Surrogate-model predictions

formula  system  method  remark  transition level above valence band (+1/0) [eV]
hexagonal lanthana  zinc-lithium pair (Zn_La–Li_i)  surrogate HSE06  shallow levels aren't counted  0.77